Formula & Symmetry & Theory & Largest principal plasma frequency [eV] \\
\hline
VScTaIr2 & I-4m2 & ML-DFT (r2SCAN) & 4.04 \\
yttrium copper phosphide YCu4P2 & P42/mnm & ML-DFT (r2SCAN) & 4.54 \\
Sb2AgB2 & I4/mmm & ML-DFT (r2SCAN) & 6.49 \\
La2InAl & Imm2 & ML-DFT (r2SCAN) & 3.65 \\
ordered Sc2Te2.5S0.5 & C2/m & ML-DFT (r2SCAN) & 2.05 \\
Ba3Co3Bi4Sb2Pd3 & I-4m2 & ML-DFT (r2SCAN) & 3.14 \\
Pd2SnInMn5Sc2 & R3m & ML-DFT (r2SCAN) & 2.19 \\
Fe14NiRh & Cmmm & ML-DFT (r2SCAN) & 5.49 \\
Y3Ga3TaSe8 & R-3m & ML-r2SCAN+rVV10 & 1.66 \\
intermetallic Ta2RhPd & I4/mmm & ML-DFT (r2SCAN) & 6.93 \\
ordered Hf0.5Ti0.5Au2 & Pna21 & ML-DFT (r2SCAN) & 3.08 \\
Ru3CoHf2Y2La & Fmm2 & ML-DFT (r2SCAN) & 2.75 \\